Machine-learning estimates, not calculations

ferroelectric orthorhombic hafnium dioxide, W-Hf pair (W$_\text{Hf}$–Hf$_\text{i}$) by ML-predicted HSE06 (remark: shallow levels aren't counted) -> (+5/+4) thermodynamic transition level below the conduction band edge 3.74 eV
theta-aluminium oxide (#12), Na-Be pair (Na$_\text{Al}$–Be$_\text{i}$) by ML-HSE06 -> binding energy of the complex (Na$_\text{Al}^{-2}$ + Be$_\text{i}^{+2}$ ⇌ (Na$_\text{Al}$-Be$_\text{i}$)$^{0}$, isolated defects minus complex) 3 eV
InGaZnO4 (P2/m), Sb on Ga's site next to Y on In's site, an ordered alloy by ML-predicted HSE06 -> binding energy of the complex (E$_F$ at the VBM, isolated defects minus complex) 0.02 eV
alpha-quartz SiO2 (P3221), interstitial Na next to interstitial Na by ML-HSE06 -> binding energy of the complex (Na$_\text{i}^{+1}$ + Na$_\text{i}^{+1}$ ⇌ (Na$_\text{i}$-Na$_\text{i}$)$^{+2}$, isolated defects minus complex) -1.08 eV
wurtzite aluminium nitride, P diffusing interstitially, +5 charge state by ML-r2SCAN -> migration barrier 3.14 eV
wurtzite gallium(III) nitride (#186), Te-vacancy pair (Te$_\text{N}$–Va$_\text{N}$) by surrogate HSE06 -> binding energy of the complex (Te$_\text{N}^{+1}$ + Va$_\text{N}^{-1}$ ⇌ (Te$_\text{N}$-Va$_\text{N}$)$^{0}$, isolated defects minus complex) 1.75 eV
4H-carborundum, Ca-Ga pair (Ca$_\text{C}$–Ga$_\text{C}$) by ML-estimated HSE06 -> binding energy of the complex (Ca$_\text{C}^{0}$ + Ga$_\text{C}^{0}$ ⇌ (Ca$_\text{C}$-Ga$_\text{C}$)$^{0}$, isolated defects minus complex) 1.46 eV
elemental silicon-I, Cu-Si pair (Cu$_\text{i}$–Si$_\text{i}$) by ML-estimated HSE06 (remark: shallow levels aren't counted) -> (0/-1) thermodynamic transition level above the valence band edge 0.95 eV